MnFe2IrO6 [R32] | ML-r2SCAN+U | modulus of elasticity in shear: 69 GPa
monoclinic Ba3C2Sn4 [C2/c, No. 15], interstitial H, growth conditions giving the lowest defect formation energy | ML-r2SCAN+rVV10 with HSE06 band edges (remark: further charges may be stable) | defect formation enthalpy with the Fermi energy at midgap: 0.73 eV
Ta3In on amorphous ZrO2 | ML-DFT (r2SCAN) (remark: a learned potential made the glass; this method failed a lab check) | effective workfunction Φ_eff: 3.98 eV
(001)-oriented monoclinic Ir2SiTe3 surface [P2_1, No. 4] | ML-RPBE | hydrogen adsorption energy calculated with the RPBE functional: -0.39 eV